Estimates for ideal, clean interfaces

ML-r2SCAN+rVV10 run on I4/mcm Ta2Si(101) on I4/mmm K2HgO2(001) (remark: this method failed a lab check: work of separation) finished: work of separation W_sep = 1.6 J/m^2
ML-r2SCAN+rVV10 run on cubic lanthanum tristannide (110) on fcc copper(111) finished: work of separation W_sep = 1.9 J/m^2
ML-r2SCAN+rVV10 run on La(111) on BaSO4(100) (baryte structure) (remark: this method failed a lab check: a work of adhesion's change between two substrates) finished: work of separation W_sep = 1 J/m^2
ML-r2SCAN+rVV10 run on Fm-3m NbN(100) on Pm-3m NdZn(110) finished: work of separation W_sep = 2 J/m^2
ML-r2SCAN+rVV10 run on B2 VTc(110) on monoclinic boron carbide (010) (remark: this method failed a lab check: work of separation) finished: work of separation W_sep = 4.6 J/m^2
ML-r2SCAN+rVV10 run on tetragonal Nb₃B₂(110) on bcc molybdenum(110) finished: work of separation W_sep = 6.6 J/m^2
ML-r2SCAN+rVV10 run on B2 TiRe(110) on half-Heusler ThNiSn(110) (remark: this method failed a lab check: work of separation) finished: work of separation W_sep = 3.4 J/m^2
ML-r2SCAN+rVV10 run on cubic Laves phase YNi₂(100) on L21 Co₂FeSi(111) finished: work of separation W_sep = 4.2 J/m^2
ML-r2SCAN+rVV10 run on bcc molybdenum(110) on post-perovskite CaPtO₃(010) (remark: this method failed a lab check: work of separation) finished: work of separation W_sep = 2.3 J/m^2
ML-r2SCAN+rVV10 run on Pm-3m AuZn(110) on I4/mmm Ca4As2O(001) (remark: this method failed a lab check: work of separation) finished: work of separation W_sep = 1.3 J/m^2
ML-r2SCAN+rVV10 run on lithium(110)/lithium tantalate (101̄0) stack (remark: this method failed a lab check: a work of adhesion's change between two substrates) finished: work of separation W_sep = 1.5 J/m^2
ML-r2SCAN+rVV10 run on Ibam SiSe2(010) on Fm-3m KF(100) finished: work of separation W_sep = 0.2 J/m^2
ML-r2SCAN+rVV10 run on P63/mmc VP(10-10) on F-43m BP(100) (remark: this method failed a lab check: work of separation) finished: work of separation W_sep = 3.2 J/m^2
ML-r2SCAN+rVV10 run on Fdd2 PtF4(010) on Fm-3m Li2O(111) finished: work of separation W_sep = 1.2 J/m^2
ML-r2SCAN+rVV10 run on β-YSF(101̄0) on rhombohedral KYS₂(101̄4) finished: work of separation W_sep = 0.5 J/m^2
ML-r2SCAN+rVV10 run on cubic vanadium nitride (100) on hexagonal lanthanum fluoride selenide (101̄0) (remark: this method failed a lab check: work of separation) finished: work of separation W_sep = 0.7 J/m^2